# Learned estimates of DFT results for real and hypothetical materials (not calculations)

| Crystal | Space group | Method | Young's modulus [GPa] |
|---|---|---|---|
| Pd2In2Ga | Pmmn | ML-r2SCAN meta-GGA | 93 |
| CaPt4In | F-43m | ML-r2SCAN meta-GGA | 153 |
| Sc2Cu5C4 | P312 | ML-r2SCAN meta-GGA | 163 |
| CePu3Tl4SeS7 | Cm | ML-r²SCAN+rVV10 | 50 |
| NaNiH3 | P63/mmc | ML-r2SCAN meta-GGA | 93 |
| Ta6V4O7 | P4/mmm | ML-GGA-PBEsol | 323 |
| Y2Cu3Ge3 | Pmmm | ML-r2SCAN meta-GGA | 142 |
| Zn7NiGe6O20 | C2/m | ML-r2SCAN meta-GGA | 160 |